Approximate values from a learned model (not simulated directly)

Within ML-r2SCAN, Mg2PtGa (P63/mmc) is found to have a heat of formation of -0.70 eV/atom.

Within ML-r2SCAN, MgPd2P (#62) (remark: without LO-TO splitting) is found to have a maximum zone-center phonon frequency (no LO-TO splitting) of 386 1/cm.

Within ML-RPBE, BaZnSi(0001) (#194) is found to have an O adsorption energy (RPBE) of -1.17 eV.

Within ML-r²SCAN with HSE06 band edges, the ScNi/H-terminated diamond(110) interface (remark: this method failed a lab check) is found to have a barrier height Φ_Bn of 4.44 eV.

amorphous 44.9Bi2O3–55.1SiO2 (mol%) was studied in ML-r2SCAN (remark: a learned potential made the glass), where its static dielectric constant equals 17.3.

Within ML-r²SCAN with HSE06 band edges, Au on O's site in Ba2Ra3Te2Se3O15 (P21/m) (in the growth that favours it most) (remark: further charges may be stable) is found to have a defect formation enthalpy with the Fermi energy at midgap of 2.55 eV.

Ra2NdSbO6 (#148) was studied in ML-r2SCAN, where its directionally averaged lattice thermal conductivity κ_l at 300 K for a monoisotopic composition (Peierls–Boltzmann equation, r2SCAN) equals 1.55 W/m·K.

Ga2S3(101) (#12) was studied in ML-RPBE, where its S adsorption energy (RPBE) equals 0.90 eV.

Within ML-r2SCAN, Ra6BaZr(BO3)6(31-42) (#148) (from the bulk band edges) is found to have an ionization energy of 5.02 eV.

Within ML-r²SCAN+rVV10, amorphous Ga66Fe34 oxide (remark: a learned potential made the glass) is found to have an E of 107 GPa.

KTl2SbI6 (R3) (at 300 K) was studied in ML-r²SCAN+rVV10, where its lattice contribution to thermal conductivity in the isotopically pure limit equals 0.240 W/m·K.

Within ML-r2SCAN, TaNb3Al6Pd2 (P-1) is found to have a bulk modulus K of 164 GPa.